Rough figures, taken from calculations and perturbed at random

Within approximate HSE06, the 1NN complex of one C atom in place of a host Ga atom with an extra N atom between lattice sites in wurtzite GaN in P63mc is found to have a reaction energy gain for C_Ga(+1) + N_i(+2) → C_Ga–N_i(+3) of 1.9 eV.
Vanadium (V, which isn't a vacancy) on Si's site next to interstitial C in 4H-SiC in P63mc was studied in approximate hybrid DFT (HSE06), where its binding energy (positive if they attract) (vanadium_Si(+1) + C_i(+1) → vanadium_Si–C_i(+2)) equals 1.43 eV.
Within approximate HSE06, the In_Hf-La_Hf complex in monoclinic HfO2 in P21/c (remark: the host may rearrange around In_Hf–La_Hf(+2); the host may rearrange around In_Hf(+1); the host may rearrange around La_Hf(+1)) is found to have a stabilization energy of the pair in In_Hf(+1) + La_Hf(+1) → In_Hf–La_Hf(+2) of 0.61 eV.
As on Si's site next to C on Si's site in quartz (SiO2) in P3221 was studied in approximate HSE06 (remark: the host may rearrange around As_Si–C_Si(-1)), where its energy lowering upon pairing, As_Si(-1) + C_Si(0) → As_Si–C_Si(-1) equals 1.56 eV.
Within approximate HSE06, the C_Al-Cl_O complex in sapphire (Al2O3) (remark: a lower state of C_Al–Cl_O(+3) may be missing; C_Al–Cl_O can rearrange into a lower defect) is found to have a binding energy (positive if they attract) (C_Al(+2) + Cl_O(+1) → C_Al–Cl_O(+3)) of 0.72 eV.
Substitutional Mg on the Zn site and the Cl_O substitutional defect on neighbouring sites in wurtzite ZnO was studied in approximate HSE06, where its binding energy (positive if they attract) (Fermi level at the conduction band's bottom) equals -0.24 eV.